Estimates for ideal, clean interfaces

{"compound": "P63/mmc Os(10-11) on Pnma GdScO3(110)", "method": "surrogate r2SCAN+rVV10", "remark": "this method failed a lab check: work of separation", "work of interfacial separation [J m⁻²]": 1.91}
{"compound": "Pm-3m FeNi3(110) on Fd-3m Lu2Sn2O7(110)", "method": "surrogate r2SCAN+rVV10", "remark": "this method failed a lab check: work of separation", "work of interfacial separation [J m⁻²]": 2.04}
{"compound": "F-43m NiMnSb(111) on Fm-3m SrS(100)", "method": "surrogate r2SCAN+rVV10", "remark": "this method failed a lab check: work of separation", "work of interfacial separation [J m⁻²]": 0.92}
{"compound": "AgCuS(001) [Cmcm]/La₃TaO₇(110) [Cmcm] junction", "method": "surrogate r2SCAN+rVV10", "work of interfacial separation [J m⁻²]": 1.24}